Estimated by a model fitted to DFT

Q: What does ML-predicted r2SCAN+rVV10 give for HoAs(100) on a cubic C(100) substrate (remark: this method failed a lab check: work of separation)?
A: The work per unit area to separate the interface into two free surfaces is 2.35 J/m2.

Q: What does ML-predicted r2SCAN+rVV10 give for Dy₂O₃(110) on a CuCl(110) substrate?
A: The work per unit area to separate the interface into two free surfaces is 1.11 J/m2.